ML-r²SCAN predicts that a-Co54B24P22 (at.%) (remark: a learned potential made the glass; the modulus is about 15% above a fully relaxed glass's) has a Young's modulus E of 189 GPa. ML-r2SCAN, quasi-harmonic to first order predicts that Na4Ce3PuS8 [R-3m] has an average linear CTE at room temperature (r2SCAN) of 17.7 ×10⁻⁶ K⁻¹. ML-r2SCAN+rVV10 with HSE06 band edges predicts that La(001)/zircon-type ZrSiO4(100) has an n-type Schottky barrier height of 1.22 eV. ML-r²SCAN gives Ir6Ge [I4/mmm] a formation enthalpy of 0.04 eV atom⁻¹. ML-HSE06 gives P-site W in NaCaP [P4/nmm] (remark: further charges may be stable) a transition level ε(0/1−) measured from the VBM of 1.59 eV. ML-r²SCAN predicts that amorphous Fe74B18C8 (remark: a learned potential made the glass) has a formation energy E_f of 0.10 eV atom⁻¹. ML-HSE06 predicts that Mg-site Li in CuMg2AlSe4 [I-42m] (remark: further charges may be stable) has a transition level ε(0/1−) measured from the VBM of 0.44 eV. ML-r²SCAN gives ordered GaSb0.5P0.5(211) [I-42d] a surface energy σ of 0.81 J/m2. an ML model of a dielectric-dependent hybrid + SOC gives SrSnO3/Na0.5K0.5NbO3, strained to BaSnO3 (001) (remark: this method failed a lab check) a ΔEc (K0.5Na0.5NbO3 relative to SrSnO3) of -0.50 eV. ML-r²SCAN predicts that Sc7Sn2C6 [P-3m1] has a rigidity modulus of 79 GPa. ML-r2SCAN+rVV10 gives Cs2Yb2Sb3PdSe10 [P1] an estimated energy band gap of 0.03 eV. ML-r2SCAN, quasi-harmonic to first order gives V3MoC4 [P63/mmc] an average linear CTE at room temperature (r2SCAN) of 5.7 ×10⁻⁶ K⁻¹. ML-r2SCAN+rVV10 with HSE06 band edges gives Pbam Bi2Al4O9(001) on P42/mnm SnO2(100) a ΔEv (Bi2Al4O9 relative to SnO2) of 1.84 eV. ML-r²SCAN gives ordered In0.75Sc0.25N(010) [P2/c] a surface energy σ of 1.25 J/m2. ML-r2SCAN with HSE06 band edges gives F on O's site in CaAl2Si2O8 [P-1] (in the growth that favours it most) (remark: further charges may be stable) an E_form (EF at midgap) of 0.53 eV. ML-r2SCAN+U gives CaMg3VO5(11-20) [R3m] a surface energy σ of 1.51 J/m2.